crystal  symmetry  theory  remark  highest-frequency Γ mode without LO–TO splitting [1/cm]
Sr3Pr2Ta2O11  P21/c  ML-r²SCANh  without LO-TO splitting  811
RbBaCaH3S  P4/nmm  ML-r²SCAN+rVV10  without LO-TO splitting  1047
HfV(AsO4)3  R3c  ML-DFT-r2SCAN  without LO-TO splitting  1072
RbPrZnTe3  Cmcm  ML-r²SCAN+rVV10  without LO-TO splitting  182
BaIn4Hg2Te2S13  Pmn21  ML-DFT-r2SCAN  without LO-TO splitting  382
MgAlO(BO3)  Ccc2  ML-DFT-r2SCAN  without LO-TO splitting  1456
Zn2CuNi3Mo6O24  P222  ML-DFT-r2SCAN  without LO-TO splitting  970
YW2  I4/mmm  ML-DFT-r2SCAN  without LO-TO splitting  213
KHC2O2  P-1  ML-DFT-r2SCAN  without LO-TO splitting  2988
BaCaZnS3  Cmcm  ML-DFT-r2SCAN  without LO-TO splitting  327
SmFeO3  Pnma  ML-r²SCAN+U  without LO-TO splitting  655
Ce4Am6At5O10  C2/m  ML-DFT-r2SCAN  without LO-TO splitting  467